K₂ThO₃ (C2/c), absolute temperature 300 K / ML-DFT (r2SCAN) / 100 × κC/(κP + κC) 11.2
Sr₃YFeN₄ (P2₁/c), absolute temperature 300 K / ML-DFT (r2SCAN) / 100 × κC/(κP + κC) 10.6
Ag₄GeS₁₀ (R3m), absolute temperature 300 K / ML-DFT (r2SCAN) / 100 × κC/(κP + κC) 22.7
BaTeS₃ (Pna2₁), absolute temperature 300 K / ML-r²SCAN+rVV10 / 100 × κC/(κP + κC) 29.3